Compound & Space group & System & Method & Surface formation energy [J/m^2] \\
\hline
Na7Ge5 & C2/m & (001) surface & ML-r2SCAN+rVV10 & 0.41 \\
YCu2N(0001) slab & R-3m, no. 166 & - & ML-r2SCAN+rVV10 & 1.64 \\